Surrogate-model predictions

crystal, functional, remark, work of separation [J/m²]
pyrite-type PdSb2(111) deposited on fcc Pb(111), ML-r2SCAN+rVV10, -, 1.7
cubic HfRu(111) deposited on trigonal HfSe2(0001), ML-r2SCAN+rVV10, this method failed a lab check: work of separation, 1.7
R-3m TlErS2(0001) on P21/m In6S7(101), ML-r2SCAN+rVV10, -, 0.3
Immm Ti3B4(001) on I4/mmm HfH2(101), ML-r2SCAN+rVV10, -, 3
P63/mmc Lu(0001) on Im-3m Mo(110), ML-r2SCAN+rVV10, -, 3.8
α-V3S(110) deposited on rock-salt ThP(100), ML-r2SCAN+rVV10, -, 2.3
hexagonal AuSn(10-11) deposited on rhombohedral HgIn(10-14), ML-r2SCAN+rVV10, -, 1.4
Y(0001) on MoO2(−101) (tugarinovite structure), ML-r2SCAN+rVV10, "this method has passed no lab check, and failed one on pairs that react", 3.7
hexagonal NbN(10-10) deposited on cubic YPd3(111), ML-r2SCAN+rVV10, -, 2.3
hexagonal BaAg5(11-21) deposited on cubic RbI(100), ML-r2SCAN+rVV10, this method failed a lab check: work of separation, 0.4
orthorhombic ScGe(001) deposited on tetragonal Cu2HgGeS4(110), ML-r2SCAN+rVV10, this method failed a lab check: work of separation, 1.9
rhombohedral Bi2Te2S(0001) deposited on tetragonal RbAgO(110), ML-r2SCAN+rVV10, -, 0.3
NaCl-type LiH(100) deposited on tetragonal Cu2CdSiTe4(001), ML-r2SCAN+rVV10, -, 0.6
Li(110) on YSi(111) (CrB structure), ML-r2SCAN+rVV10, "this method has passed no lab check, and failed one on pairs that react", 1.4
WSi2(110) (molybdenum disilicide structure)/Ca(001) interface, ML-r2SCAN+rVV10, "this method has passed no lab check, and failed one on pairs that react", 2.1
orthorhombic V3B4(001) deposited on tetragonal TaO2(101), ML-r2SCAN+rVV10, -, 3.9